Surrogate-model predictions

Pt3Sn(111) coating on tetragonal zirconia-structured HfO2(001); surrogate r2SCAN+rVV10 (remark: this method failed a lab check: a work of adhesion's change between two substrates); work of separation: 0.93 J/m2
CdTe(110) (F-43m) grown on RbTbSe2(10-14) (R-3m); surrogate r2SCAN+rVV10; work of separation: 0.38 J/m2